Surrogate-model predictions

We ran ML-r2SCAN+rVV10 on Cu (100) on a PdCoO<sub>2</sub> (0001) substrate and found that its W<sub>sep</sub> is 4.52 J/m2.

When Pm-3m TlBr(110) on P213 ZrOS(100) is calculated with ML-r2SCAN+rVV10, the W<sub>sep</sub> is 1.22 J/m2.

When V<sub>3</sub>Ge (100) on a TbAs (100) substrate is calculated with ML-r2SCAN+rVV10, the W<sub>sep</sub> is 2.17 J/m2.

We ran ML-r2SCAN+rVV10 on Cr (110) on a TiW (110) [bcc (110)] substrate and found that its W<sub>sep</sub> is 4.28 J/m2.

When hexagonal NbN (10-12) on a Ba<sub>3</sub>In<sub>2</sub>O<sub>6</sub> (001) substrate is calculated with ML-r2SCAN+rVV10 (remark: this method failed a lab check: work of separation), the W<sub>sep</sub> is 2.36 J/m2.

We ran ML-r2SCAN+rVV10 on Cmcm HfSi2(021) on Pnma ZrGe(001) and found that its W<sub>sep</sub> is 2.2 J/m2.

When Hf<sub>2</sub>Ge (101) on an IrSi (101) substrate is calculated with ML-r2SCAN+rVV10, the W<sub>sep</sub> is 3.51 J/m2.

When ScSb (100) on an AcH<sub>2</sub> (111) substrate is calculated with ML-r2SCAN+rVV10, the W<sub>sep</sub> is 1.21 J/m2.

When ZrB<sub>2</sub> (10-11) on a rock-salt NbN (100) substrate is calculated with ML-r2SCAN+rVV10, the W<sub>sep</sub> is 2.66 J/m2.

We ran ML-r2SCAN+rVV10 on LaZn (111) on a NaRhO<sub>2</sub> (0001) substrate (remark: this method failed a lab check: work of separation) and found that its W<sub>sep</sub> is 1.77 J/m2.

We ran ML-r2SCAN+rVV10 on hexagonal Co (10-11) on a HoHg (111) substrate and found that its W<sub>sep</sub> is 3.04 J/m2.

When Au (111) bonded to scheelite-type PbWO<sub>4</sub> (101) is calculated with ML-r2SCAN+rVV10 (remark: this method failed a lab check: a work of adhesion's change between two substrates), the W<sub>sep</sub> is 0.56 J/m2.

We ran ML-r2SCAN+rVV10 on R-3m RbNdS2(10-14) on R-3m RbSmSe2(10-14) and found that its W<sub>sep</sub> is 0.89 J/m2.

We ran ML-r2SCAN+rVV10 on P-4m2 CdZnTe2(100) [zincblende (110)] on Pna21 ZnCl2(010) and found that its W<sub>sep</sub> is 0.48 J/m2.

We ran ML-r2SCAN+rVV10 on Fd-3m YRh2(110) on Pnma Sr3SiO(100) (remark: this method failed a lab check: work of separation) and found that its W<sub>sep</sub> is 2.2 J/m2.

When BP (110) on a TlAgTe (001) substrate is calculated with ML-r2SCAN+rVV10, the W<sub>sep</sub> is 0.84 J/m2.

When Nb<sub>5</sub>Te<sub>4</sub> (100) on a polar orthorhombic ZrO<sub>2</sub> (100) substrate is calculated with ML-r2SCAN+rVV10 (remark: this method failed a lab check: work of separation), the W<sub>sep</sub> is 0.67 J/m2.

When P212121 BaGeO3(001) on P-3m1 BaMg2As2(10-11) is calculated with ML-r2SCAN+rVV10, the W<sub>sep</sub> is 0.62 J/m2.

We ran ML-r2SCAN+rVV10 on YbSi<sub>2</sub> (11-20) on an ErMg (100) substrate and found that its W<sub>sep</sub> is 2.45 J/m2.

We ran ML-r2SCAN+rVV10 on Ca<sub>3</sub>WO<sub>6</sub> (10-1) on a Ga<sub>2</sub>AsP (100) [zincblende (110)] substrate and found that its W<sub>sep</sub> is 1.22 J/m2.

When ScSe (100) on a Pd<sub>2</sub>B (010) substrate is calculated with ML-r2SCAN+rVV10, the W<sub>sep</sub> is 1.91 J/m2.

When ZrC (100) on a CoGe (110) substrate is calculated with ML-r2SCAN+rVV10, the W<sub>sep</sub> is 2.53 J/m2.

When CuInSe<sub>2</sub> (110) on a LaSeF (0001) substrate is calculated with ML-r2SCAN+rVV10, the W<sub>sep</sub> is 0.7 J/m2.

We ran ML-r2SCAN+rVV10 on SrNb<sub>4</sub>O<sub>6</sub> (001) on a Li<sub>3</sub>TaO<sub>4</sub> (001) substrate (remark: this method failed a lab check: work of separation) and found that its W<sub>sep</sub> is 1.86 J/m2.